Surrogate-model predictions for possibly hypothetical materials (not calculations):

With ML-r²SCAN, we obtain for Sr8Sn7AsO24 (P1) a static permittivity of 21.1.

With ML-r²SCAN+U and HSE06, we obtain for LiFeWO4Cl (P21/m, #11) a static permittivity of 8.6.

With ML-r²SCAN+U and HSE06, we obtain for CrOF3 (P212121) a static permittivity of 6.00.

Calculations on BaHo2ZnO5 (Pnma, #62) with ML-r²SCAN and PBEsol+U yield a static permittivity of 19.4.

With ML-r²SCAN+U, with HSE06's ε∞, we obtain for Cs6Po2O (P-3m1, #164) a static permittivity of 10.1.

Calculations on SrCaFe4O8 (P2/c, #13) with ML-PBEsol+U yield a static permittivity of 16.3.

Calculations on Cu2FeGeSe4 (I-42m, #121) with ML-r²SCAN and PBEsol+U yield a static permittivity of 15.1.

With ML-r²SCAN, we obtain for Nd2HfO5 (Pnma, #62) a static permittivity of 15.2.

With ML-r²SCAN, we obtain for La7In2PN11 (P-1) a static permittivity of 32.2.

Calculations on MgSe4O10 (Cm) with ML-r²SCAN+U and HSE06 yield a static permittivity of 8.8.

Calculations on GaTi2TaO8 (P2/m) with ML-r²SCANh yield a static permittivity of 83.

With ML-r²SCAN, we obtain for potassium yttrium tetrafluoride (Cmcm, #63) a static permittivity of 6.6.